Surrogate-model predictions

## cubic ruthenium aluminide (110) grown on cubic zinc selenide (110)
ML-r²SCAN+rVV10 results
remark: this method failed a lab check: work of separation
W$_{sep}$: 1.53 J/m²

## hexagonal LiPd(10$\bar{1}$0) grown on rhombohedral sodium lutetium sulfide (10$\bar{1}$4)
ML-r²SCAN+rVV10 results
remark: this method failed a lab check: work of separation
W$_{sep}$: 1.3 J/m²

## cuprite cuprous oxide (110) grown on cubic magnesium ditelluride (110)
ML-r²SCAN+rVV10 results
W$_{sep}$: 1.47 J/m²

## cubic iron(II,III) oxide (110) grown on hexagonal molybdenum monocarbide (10$\bar{1}$0)
ML-r²SCAN+rVV10 results
W$_{sep}$: 3.04 J/m²

## cubic neodymium monoselenide (100) grown on CsCl-type PrCd(100)
ML-r²SCAN+rVV10 results
W$_{sep}$: 1.38 J/m²

## monoclinic zirconium trisulfide (001) grown on zinc-blende zinc telluride (100)
ML-r²SCAN+rVV10 results
W$_{sep}$: 0.25 J/m²

## orthorhombic perovskite SRO(010) grown on cubic lithium bromide (100)
ML-r²SCAN+rVV10 results
remark: this method failed a lab check: work of separation
W$_{sep}$: 1.15 J/m²

## P63/mmc PdTe(10-10) on Pm-3m TmAu(100)
ML-r²SCAN+rVV10 results
W$_{sep}$: 2.73 J/m²

## monoclinic niobium diantimonide (10$\bar{1}$) grown on face-centered cubic silver(100)
ML-r²SCAN+rVV10 results
W$_{sep}$: 1.38 J/m²

## fluorite-type dysprosium dihydride (111) grown on rutile cobalt(II) fluoride (100)
ML-r²SCAN+rVV10 results
remark: this method failed a lab check: work of separation
W$_{sep}$: 2.06 J/m²

## hexagonal copper(II) sulfide (0001) grown on cubic niobium nitride (100)
ML-r²SCAN+rVV10 results
W$_{sep}$: 1.77 J/m²

## hexagonal tungsten diselenide (0001) grown on hexagonal lithium arsenide (10$\bar{1}$0)
ML-r²SCAN+rVV10 results
W$_{sep}$: 0.36 J/m²

## rhombohedral PtTe(0001) grown on hexagonal Zr$_{5}$Al$_{3}$C(10$\bar{1}$1)
ML-r²SCAN+rVV10 results
W$_{sep}$: 1.84 J/m²

## CsCl-type NdHg(110) grown on orthorhombic zirconium digermanide (021)
ML-r²SCAN+rVV10 results
W$_{sep}$: 2.04 J/m²

## hexagonal tungsten carbide (10$\bar{1}$0) grown on rhombohedral Ba$_{3}$Nb$_{2}$O$_{8}$(01$\bar{1}$2)
ML-r²SCAN+rVV10 results
remark: this method failed a lab check: work of separation
W$_{sep}$: 0.78 J/m²

## monoclinic zirconium tritelluride (001) grown on orthorhombic perovskite SRO(010)
ML-r²SCAN+rVV10 results
W$_{sep}$: 0.94 J/m²

## Chevrel-phase Mo$_{3}$Te$_{4}$(10$\bar{1}$1) grown on tetragonal pentatungsten trisilicide (100)
ML-r²SCAN+rVV10 results
W$_{sep}$: 1.54 J/m²

## hcp osmium(10$\bar{1}$0) grown on tetragonal tantalum dioxide (101)
ML-r²SCAN+rVV10 results
W$_{sep}$: 3.56 J/m²

## orthorhombic Ta$_{3}$S$_{2}$(010) grown on fcc platinum(111)
ML-r²SCAN+rVV10 results
W$_{sep}$: 1.4 J/m²

## P4/nmm HfSiS(001) on R-3m SrSn2As2(0001)
ML-r²SCAN+rVV10 results
W$_{sep}$: 0.45 J/m²

## AlB2-type ytterbium disilicide (10$\bar{1}$1) grown on hexagonal Mo$_{2}$GaC(0001)
ML-r²SCAN+rVV10 results
W$_{sep}$: 3.86 J/m²

## cerium(111)/niobium pentoxide (100) (B-type pentoxide type) stack
ML-r²SCAN+rVV10 results
remark: this method failed a lab check: a work of adhesion's change between two substrates
W$_{sep}$: 2.74 J/m²

## A15 Nb$_{3}$Te(100) grown on cubic gallium phosphide (100)
ML-r²SCAN+rVV10 results
remark: this method failed a lab check: work of separation
W$_{sep}$: 3.04 J/m²

## monoclinic CuAl(11$\bar{2}$) grown on cubic titanium nitride (100)
ML-r²SCAN+rVV10 results
W$_{sep}$: 1.45 J/m²